Estimated by a model fitted to DFT

estimated r2SCAN+rVV10 gives a film of lithium(110) (Im-3m) on Ba2PdF6(100) (Cmce) (remark: this method failed a lab check: work of separation) a work per unit area to separate the interface into two free surfaces of 1.5 J m⁻².